SrHfO3 (Pnma), Sb on Sr's site by ML-DD-RSH-CAM (remark: further charges may be stable) -> transition level above valence band (0/-1) 5.37 eV
Cd4Te3Se (P-43m), N on the Te site by ML-r²SCAN+rVV10 with HSE06 band edges (remark: further charges may be stable) -> transition level above valence band (0/-1) 0.05 eV
gallium aluminum nitride GaAlN2 (I-42d), S on the Ga site by ML-HSE (remark: further charges may be stable) -> transition level above valence band (0/-1) 2.67 eV
WSeS (P-6m2), Ho on W's site by ML-HSE (remark: further charges may be stable; 4f levels left out) -> transition level above valence band (0/-1) 0.13 eV
CdSnP2 (I-42d), B on Sn's site by ML-r²SCAN with HSE06 band edges (remark: further charges may be stable) -> transition level above valence band (0/-1) 0.03 eV
MgCu2SiSe2S2 (Fmm2), Li on the Mg site by ML-HSE (remark: further charges may be stable) -> transition level above valence band (0/-1) 0.10 eV
indium gallium phosphide InGaP2 (R3m), Ge on the Ga site by ML-HSE (remark: further charges may be stable) -> transition level above valence band (0/-1) 1.58 eV
K3BO3 (P21/c), Ba on the K site by ML-HSE (remark: further charges may be stable) -> transition level above valence band (0/-1) 4.74 eV
BeSe (beryllium selenide) (F-43m), Fe on the Be site by ML-r²SCAN with HSE06 band edges (remark: further charges may be stable) -> transition level above valence band (0/-1) 2.87 eV
silver cadmium gallium sulfide AgCd2GaS4 (I-42m), Zn on the Ga site by ML-r²SCAN with HSE06 band edges (remark: further charges may be stable) -> transition level above valence band (0/-1) 0.37 eV
Ba3(PO4)2 (barium orthophosphate) (R-3m), N on the O site by ML-r²SCAN with HSE06 band edges (remark: further charges may be stable) -> transition level above valence band (0/-1) 2.84 eV
gallium aluminum phosphide GaAl2P3 (Cc), missing P atom by ML-r²SCAN+rVV10 with HSE06 band edges (remark: further charges may be stable) -> transition level above valence band (0/-1) 1.50 eV
Ga4CdP4Se (R3m), missing P atom by ML-r²SCAN with HSE06 band edges (remark: further charges may be stable) -> transition level above valence band (0/-1) 1.20 eV
C19H24N4O3 (P1), missing C atom by ML-HSE (remark: further charges may be stable) -> transition level above valence band (0/-1) 3.51 eV
cesium strontium cadmium fluoride Cs3SrCd2F9 (P-3m1), S on the F site by ML-r²SCAN with HSE06 band edges (remark: further charges may be stable) -> transition level above valence band (0/-1) 3.50 eV
HgAg2GeTe2S2 (C2), F on the S site by ML-r²SCAN+rVV10 with HSE06 band edges (remark: further charges may be stable) -> transition level above valence band (0/-1) 0.75 eV